Estimates for ideal, clean interfaces

- tetragonal TiAl (110)/rhombohedral KYS2 (0001) interface: ML-r2SCAN+rVV10 (remark: this method failed a lab check: work of separation) work of separation 0.3 J/m^2
- MAX-phase Ti2GaN (0001)/tetragonal Hf2Ge (211) interface: ML-r2SCAN+rVV10 work of separation 4.1 J/m^2
- cubic ScPt3 (100)/orthorhombic perovskite NdRhO3 (001) interface: ML-r2SCAN+rVV10 (remark: this method failed a lab check: work of separation) work of separation 3 J/m^2
- cubic Laves phase LuIr2 (100)/cubic GaAs (100) interface: ML-r2SCAN+rVV10 (remark: this method failed a lab check: work of separation) work of separation 2.8 J/m^2
- rhombohedral Ni3Se2 (10-11)/cubic FeNi3 (111) interface: ML-r2SCAN+rVV10 work of separation 2.4 J/m^2
- hexagonal YSi2 (11-20)/low-pressure Mg3BN3 (10-10) interface: ML-r2SCAN+rVV10 (remark: this method failed a lab check: work of separation) work of separation 1.2 J/m^2
- hexagonal LaCu2 (0001)/tetragonal Ba2OTe (001) interface: ML-r2SCAN+rVV10 (remark: this method failed a lab check: work of separation) work of separation 0.7 J/m^2
- Ta-terminated TaN (0001) (ε-TaN structure) with a Cu (001) overlayer: ML-r2SCAN+rVV10 (remark: this method has passed no lab check, and failed one on pairs that react) work of separation 4.7 J/m^2
- rhombohedral Bi (0001)/TaN (10-10) [P-62m] interface: ML-r2SCAN+rVV10 work of separation 1.6 J/m^2
- P6/mmm HfB2(10-11) on Fm-3m Ag(100): ML-r2SCAN+rVV10 work of separation 2.5 J/m^2
- NiGe (210) (MnP structure) with a RuAl (110) overlayer: ML-r2SCAN+rVV10 (remark: this method has passed no lab check, and failed one on pairs that react) work of separation 3.2 J/m^2
- Al-terminated LiAlO2 (101) (γ-LiAlO2 structure) with a Na (110) overlayer: ML-r2SCAN+rVV10 (remark: this method failed a lab check: a work of adhesion's change between two substrates) work of separation 1.1 J/m^2
- Fd-3m Pd13Te3(100) on I41md NbP(001): ML-r2SCAN+rVV10 work of separation 4.5 J/m^2
- hexagonal NiAs (10-11)/rhombohedral Ti8C5 (01-15) interface: ML-r2SCAN+rVV10 work of separation 3.5 J/m^2
- body-centered cubic W (110)/tetragonal K2PdCl4 (001) interface: ML-r2SCAN+rVV10 (remark: this method failed a lab check: work of separation) work of separation 0.2 J/m^2
- hexagonal NdGa2 (10-12)/P-AuBr (001) interface: ML-r2SCAN+rVV10 (remark: this method failed a lab check: work of separation) work of separation 1.6 J/m^2